Approximate values from a learned model.

ML-r2SCAN+rVV10 predicts that Mg$_2$BeTe$_3$ in P4/nmm has an in-plane (ab) electron effective mass of 0.32 mₑ.
ML-r2SCAN+rVV10 gives CsNaSn$_2$Sb$_2$ in P3m1 an in-plane (ab) electron effective mass of 0.172 mₑ.